We used a machine-learned model to estimate what the named method would give for every value below; these are not calculations or measurements. Some random noise has been added.

The table lists the ML-estimated r2SCAN meta-GGA energy of segregation (dopant at the optimal interface site minus dopant in the semiconductor) for Pd3Pb on SiGe (100) with bismuth occupying one Si site at the interface (remark: an idealized interface) as -1.6 eV.
According to ML-estimated r2SCAN meta-GGA, the solute segregation energy (energy with the dopant at its preferred interface site less that with it in the semiconductor) for a single nitrogen atom replacing Ge at the interface that Ge (111) forms with Ta2C (relaxed from COD 8101059) (remark: an idealized interface) equals -3.0 eV.
In the ML-estimated r2SCAN meta-GGA description of one lithium atom in an interstitial position at an interface site in the Ir/Si (110) stack (remark: an idealized interface), the interfacial segregation energy (energy at the preferred interface site, taking the semiconductor interior as zero) is about -0.3 eV.
If you need the segregation energy (energy change on moving the dopant from inside the semiconductor to its most stable interface site) for indium substituting for Ge at an interface site in the a-TiZrO4/Ge (100) stack (remark: an idealized interface; a learned potential made the glass), ML-estimated r2SCAN meta-GGA gives -0.7 eV.
The ML-estimated r2SCAN meta-GGA data give the segregation energy (negative when the best interface site is more stable than a site inside the semiconductor) for gold at an interstitial site at the GdSi2 (ThSi2 type)/Si (100) interface (remark: an idealized interface) as about -4.4 eV.
